Surrogate-model predictions for possibly hypothetical materials (not first-principles results)

Cs1 Cu1 O2 (Cmcm, orthorhombic) by ML-DFT (r2SCAN) -> elastic stiffness constant C33 176 GPa
Cu4 Mn4 Pt1 (I4/mmm, tetragonal) by ML-DFT (r2SCAN) -> elastic stiffness constant C33 175 GPa
SmAu2Ge2 (P2/m) by ML-DFT (r2SCAN) -> elastic stiffness constant C33 148 GPa
K2HgSnSe4 (I-42m) by ML-DFT (r2SCAN) -> elastic stiffness constant C33 71 GPa
C1 S2 Ta1 V1 (P3m1, trigonal) by ML-r2SCAN+rVV10 -> elastic stiffness constant C33 60 GPa
La1 Sb7 Y5 Zr1 (I4/m, tetragonal) by ML-r2SCAN+rVV10 -> elastic stiffness constant C33 151 GPa
Co2 Ge8 Li1 (Imm2, orthorhombic) by ML-DFT (r2SCAN) -> elastic stiffness constant C33 177 GPa
Fr2 Mo1 O4 (Pnma, orthorhombic) by ML-DFT (r2SCAN) -> elastic stiffness constant C33 43 GPa
B13 Co3 P3 Sr1 (P21/m, monoclinic) by ML-r2SCAN+U -> elastic stiffness constant C33 416 GPa
La6 S1 Sb3 Se2 (C2/m, monoclinic) by ML-r2SCAN+rVV10 -> elastic stiffness constant C33 100 GPa
Ca4 Sc1 Te5 (I4/mmm, tetragonal) by ML-r2SCAN+rVV10 -> elastic stiffness constant C33 106 GPa
Sr2HfMnV2P2O16 (C2/m) by ML-r2SCAN+U -> elastic stiffness constant C33 137 GPa